According to ML-r²SCAN, La$_6$In$_2$N (lanthanum indium nitride) [P2$_1$/c] has a plasma frequency of 1.47 eV.